Calculated results with some random noise added

rock-salt magnesium monoxide (Fm3̄m), interstitial Cu diffusion, q=+1 / approximate r2SCAN meta-GGA / barrier to long-range migration in three dimensions: 0.32 eV
corundum aluminum(III) oxide (R3̄c), Vac_Al-mediated Sc_Al diffusion, q=-3 / approximate HSE06 hybrid DFT / barrier to long-range migration in three dimensions: 2.4 eV